ML estimates for materials that may not exist (not first-principles results):

Ba2YScO5 [Cmc21] by ML-r²SCAN -> sub-gap reflectivity R 0.11
Cs2NbSeS2 [No. 12] by ML-r²SCAN -> sub-gap reflectivity R 0.11